Throughout this document, values are a machine-learned model's estimates of what the named functional would produce, not calculations or measurements. Some random noise has been added.

Estimated separation energy per unit area (after relaxation, impurity kept on the side that minimizes the energy) for TiN(001) deposited over B at a dose of 1.3e15 cm^-2 on Mo5Si3(101) (W5Si3 structure) (remark: not checked against measurements) (ML-predicted r2SCAN): 1.3 J/m2.
In this work, the trap binding energy (last interstitial only, all species neutral, positive if trapped) for O at an interstitial site attached to a vacancy whose nearest neighbours include three Bi in silicon at the ML-predicted HSE06 level is about 1.25 eV.
The neutral binding energy (referenced to the two isolated neutral defects, positive if pairing is favoured) that ML-predicted HSE06 assigns to one Mg atom in place of a host Al atom next to the C-on-O substitution in α-Al2O3 is 0.32 eV.
The ML-predicted r2SCAN number for the segregation energy (dopant energy at the best interface site minus that inside the semiconductor) of an interface between TaV2 (relaxed from COD 1527465) and Si(110) containing Bi on a host lattice site (remark: an idealized interface) is -1.30 eV.
Note on Tl(0001) on ZrO2(-111) (baddeleyite structure) with 10.5 atoms of Cl per square nanometre between them (remark: not checked against measurements): work of separation (relaxed, with the impurity staying on whichever surface gives the lower energy) with ML-predicted r2SCAN is 0.41 J/m².
In this work, the binding energy (neutral pair relative to its separate neutral parts, positive if bound) for germanium with a single Mo interstitial sitting right next to the H interstitial at the ML-predicted HSE06 level is 1.70 eV.
With ML-predicted HSE06, the trapping energy (energy released when the neutral cluster binds one more neutral interstitial) for germanium containing interstitial H attached to a vacancy with two Si on neighbouring lattice sites is 2.1 eV.
For the Pt interstitial and the N-on-O substitution on neighbouring sites in litharge-type SnO (remark: all defects neutral), the pairwise binding energy at the ML-predicted HSE06 level of theory is about 1.2 eV.
The defect-defect binding energy that ML-predicted HSE06 assigns to a defect pair in SiGe (F-43m) with Li substituting for Si next to B occupying one Si site (remark: all defects neutral) is 0.60 eV.
Based on ML-predicted r2SCAN, the interfacial segregation energy for substitutional P on the Si site at the Sc3In/Si(110) interface (remark: an idealized interface) is estimated at -1.23 eV.
The predicted dopant segregation energy (best interface site relative to the semiconductor interior, negative if the interface is preferred) for one B atom in place of a host Si atom at an interface site in the amorphous SnO2/Si(001) stack (remark: an idealized interface; a learned potential made the glass), using ML-predicted r2SCAN, is -0.28 eV.
Turning to V(110) deposited over 4.4e14 Al atoms per square centimetre on PbF2(111) (fluorite structure) (remark: not checked against measurements), the ML-predicted r2SCAN work of separation (relaxed separated slabs minus the joined interface, per unit area, with the impurity on its preferred side) amounts to 1.23 J/m².
For a complex of a single Mo atom replacing Ti and La occupying one Sr site at nearest-neighbour separation in SrTiO3 (remark: all defects neutral), ML-predicted HSE06 gives the binding energy as 1.8 eV.
If ML-predicted r2SCAN is used for the RhGe/SiGe(110) interface with interstitial vanadium (remark: an idealized interface), the resulting segregation energy is -1.7 eV.
With exchange and correlation described by ML-predicted HSE06, the pair binding strength (energy by which the neutral pair lies below its separate neutral constituents) for the nearest-neighbour configuration of the Re_Ge substitutional defect and Ru substituting for Si in SiGe (F-43m) is 1.18 eV.
ML-predicted HSE06 defect-pair binding energy (all species neutral, positive for attraction) for the Sr-on-Si substitution immediately neighbouring a substitutional Bi atom in Si (Fd-3m): about 1.9 eV.
The ML-predicted HSE06 pairwise binding energy for the nearest-neighbour configuration of an interstitial Ta atom and the W_i defect in WS2 (P63/mmc) (remark: all defects neutral) is 1.1 eV.
